Estimates, from a fitted model

For each compound: ML-estimated bandgap [electron-volts]; ML-estimated atomic volume Ω [Å³]; ML-estimated ion-clamped dielectric constant
Tl$_{0.8}$Ag$_{0.2}$BiSeS is 0.54 27 15.9
Cs$_5$Sc$_3$Se$_7$ is 2.28 35 4.40
Ca$_2$V$_2$Si$_3$O$_{15}$ is 2.91 12.4 3.41
Rb₂MnH₉ is 3.54 13.9 2.75
Na$_2$AgSbS$_3$ is 2.13 23 5.7
MgBa$_2$NbO$_{12}$ [P-31m] is 3.34 14.4 3.18
Li6O22S3Sn3Ti2 is 3.78 11.6 3.16
CsLaSiSe₄ is 3.04 31 5.1
CdO$_{0.98}$Te$_{0.02}$ is 2.39 13.2 5.3
Sn0.99Cu0.01O2 is 3.82 11.8 3.94
Na6HgSe4 is 2.14 26 4.39
Sr$_2$AsBiO$_6$ is 3.26 15.9 3.61
Cu$_{0.06}$Fe$_{0.94}$MgMo$_3$O$_8$ is 1.06 10.9 5.7
Ag$_2$Ge$_{1.92}$Si$_{0.08}$S$_5$ [Cmcm] is 2.56 22 5.9
ScClO is 5.73 17.9 3.49
BaNa$_3$MnN$_3$ is 0.90 16.7 5.3